# Values estimated by a neural network for materials that may not exist

Calculations on a film of CuZn (110) on germanium dioxide (110) (rutile structure) with ML-r2SCAN+rVV10 (remark: this method failed a lab check) yield a work of separation of 1.20 J/m².
Calculations on amorphous SiO2/HfO2 with a mixed-oxide dipole layer (75% Tb, 25% Y) with ML-DFT-r2SCAN (remark: a learned potential made the glass; this method failed a lab check; the HfO2 is largely crystalline) yield a threshold shift of -0.409 V.
Calculations on C6H4O2LaF [P-1] with ML-r2SCAN+rVV10 yield a mean electron mass of 5.6 electron masses.
Calculations on yttrium in gold at 550 K with ML-DFT-r2SCAN yield a free energy of segregation to grain boundaries of -0.44 eV.
Calculations on Sc3GeTe2 [Immm] with ML-r2SCAN+rVV10 yield a bulk modulus of 72 GPa.
With ML-r2SCAN+rVV10 with HSE06 band edges, we obtain for P42/nmc ZrO2(100) on I-42d CuBS2(110) a valence offset (film less substrate) of -2.53 eV.
With ML-DFT-r2SCAN, we obtain for amorphous Fe71Zr14Au15 (remark: a learned potential made the glass; the modulus is about 15% above a fully relaxed glass's) a Young's modulus of 112 GPa.
With an ML model of a learned potential, we obtain for amorphous Si69Al17Ta14 oxynitride with 39% N a density of 3.60 g/cm³.
With ML-r2SCAN+rVV10, we obtain for melt-quenched amorphous (SnO2)0.62(SiO2)0.2(ZrO2)0.18 (remark: a learned potential made the glass) a Young's modulus of 112 GPa.
Calculations on Fm-3m Rh(110) on Ama2 Sr2GeSe4(100), fit 2 with ML-r2SCAN+rVV10 with HSE06 band edges (remark: this method failed a lab check) yield an electron barrier of 0.86 eV.
Calculations on Tl2Y2US6 (thallium yttrium uranium sulfide) [C2/m] with ML-DFT-HSE06 yield a predicted band gap of 2.47 eV.
With ML-DFT-r2SCAN, we obtain for intermetallic PtNiAl2 (310) [Fm-3m] a work function of 4.57 eV.
With ML-DD-RSH-CAM, we obtain for Ge substituting for P in BaP8 (barium phosphide) [P-1] (remark: further charges may be stable) a transition level above valence band (0/-1) of 0.37 eV.
Calculations on Cl on O's site in BaAg2MgV2O8 [P-3] with ML-r2SCAN with HSE06 band edges (remark: further charges may be stable) yield a transition level above valence band (+1/0) of 2.65 eV.
Calculations on Bi4Te2Se [P-3m1] with ML-DFT-r2SCAN (remark: without LO-TO splitting) yield a top optical phonon of 151 cm⁻¹.
With ML-DFT-r2SCAN, we obtain for intermetallic Sr3Ni2Hg3 [Cmcm] a bulk modulus of 42.5 GPa.
Calculations on the (010) surface of EuRuBa4 [Pbam] with ML-DFT-r2SCAN yield a work function of 2.29 eV.
Calculations on the (100) surface of NiHf2O5 [Cmcm] (from the bulk band edges) with ML-DFT-HSE06 yield an ionization potential of 6.68 eV.
With ML-DFT-HSE06, we obtain for Nd6C5O6 (01-2) [P-1] (from the bulk band edges) (remark: 4f levels left out) an ionization potential of 4.37 eV.
Calculations on Zn7MgTi8O24 (zinc magnesium titanium oxide) [I-4m2] with ML-DFT-HSE06 yield a predicted band gap of 4.20 eV.
Calculations on Ga2PtO5 (gallium platinum oxide) [C2/c] with ML-r2SCAN+rVV10 yield a predicted band gap of 1.68 eV.
Calculations on MgTaO3 (magnesium tantalum oxide) [P-3c1] (temp. 300 K) with ML-DFT-r2SCAN yield an isotopically pure lattice thermal conductivity of 8.9 W/(m K).
With ML-DFT-HSE06, we obtain for BaSr7Si4Se6 [P21/m] an electronic permittivity of 5.88.
Calculations on K4MnAs2S8 [P2/c] with ML-r2SCAN+rVV10 yield an energy of formation of -0.94 eV per atom.